Learned estimates of DFT results for real and hypothetical materials (not calculations):

At the ML-DFT-r2SCAN level, Mg₃Ir₁₂Au in P4/mmm shows a daylight through a 10 nm film of 13.5 %.